# Neural-network predictions for possibly hypothetical materials

Tl in Cu at 700 K by ML-r2SCAN meta-GGA → free energy of segregation to grain boundaries -0.7 eV
Ir in Pd at 650 K by ML-r2SCAN meta-GGA → free energy of segregation to grain boundaries -0.1 eV
Al host with La solute at T = 500 K by ML-r2SCAN meta-GGA → free energy of segregation to grain boundaries -1.8 eV
Mo host with Os solute at T = 850 K by ML-r2SCAN meta-GGA → free energy of segregation to grain boundaries -0.9 eV
Al host with C solute at T = 450 K by ML-r2SCAN meta-GGA → free energy of segregation to grain boundaries -0.5 eV
Rh host with Sr solute at T = 650 K by ML-r2SCAN meta-GGA → free energy of segregation to grain boundaries -1.8 eV
Ag host with Sr solute at T = 650 K by ML-r2SCAN meta-GGA → free energy of segregation to grain boundaries -0.9 eV
Ni in Ti at 450 K by ML-r2SCAN meta-GGA → free energy of segregation to grain boundaries -0.6 eV
Ta host with N solute at T = 650 K by ML-r2SCAN meta-GGA → free energy of segregation to grain boundaries -1.3 eV
Cu host with Mg solute at T = 600 K by ML-r2SCAN meta-GGA → free energy of segregation to grain boundaries -0.5 eV
Ni host with Ta solute at T = 500 K by ML-r2SCAN meta-GGA → free energy of segregation to grain boundaries -0.5 eV
Pd host with As solute at T = 800 K by ML-r2SCAN meta-GGA → free energy of segregation to grain boundaries -0.6 eV
Ba dissolved in Co (hcp) at 750 K by ML-r2SCAN meta-GGA → free energy of segregation to grain boundaries -2.0 eV
Mo host with Sb solute at T = 450 K by ML-r2SCAN meta-GGA → free energy of segregation to grain boundaries -1.2 eV
Pt host with Tc solute at T = 500 K by ML-r2SCAN meta-GGA → free energy of segregation to grain boundaries 0.0 eV
Zr in Ir at 550 K by ML-r2SCAN meta-GGA → free energy of segregation to grain boundaries -0.8 eV
Au host with N solute at T = 400 K by ML-r2SCAN meta-GGA → free energy of segregation to grain boundaries -0.4 eV
Mo host with C solute at T = 550 K by ML-r2SCAN meta-GGA → free energy of segregation to grain boundaries -2.3 eV
S in Cu at 400 K by ML-r2SCAN meta-GGA → free energy of segregation to grain boundaries -1.0 eV
Sr in Pd at 750 K by ML-r2SCAN meta-GGA → free energy of segregation to grain boundaries -1.0 eV
Pt host with O solute at T = 400 K by ML-r2SCAN meta-GGA → free energy of segregation to grain boundaries -0.6 eV
Ir host with Al solute at T = 900 K by ML-r2SCAN meta-GGA → free energy of segregation to grain boundaries -0.2 eV
Mo host with Nb solute at T = 450 K by ML-r2SCAN meta-GGA → free energy of segregation to grain boundaries -0.2 eV
Al host with La solute at T = 750 K by ML-r2SCAN meta-GGA → free energy of segregation to grain boundaries -1.8 eV
La in Ru at 700 K by ML-r2SCAN meta-GGA → free energy of segregation to grain boundaries -1.6 eV
Cu host with Bi solute at T = 550 K by ML-r2SCAN meta-GGA → free energy of segregation to grain boundaries -1.0 eV
Pd host with Rh solute at T = 800 K by ML-r2SCAN meta-GGA → free energy of segregation to grain boundaries -0.1 eV
Rh host with K solute at T = 700 K by ML-r2SCAN meta-GGA → free energy of segregation to grain boundaries -1.7 eV
Hf dissolved in Co (hcp) at 750 K by ML-r2SCAN meta-GGA → free energy of segregation to grain boundaries -0.7 eV
Ir host with Mg solute at T = 700 K by ML-r2SCAN meta-GGA → free energy of segregation to grain boundaries -0.4 eV
Ti host with Te solute at T = 450 K by ML-r2SCAN meta-GGA → free energy of segregation to grain boundaries -0.5 eV
Ir host with S solute at T = 800 K by ML-r2SCAN meta-GGA → free energy of segregation to grain boundaries -1.8 eV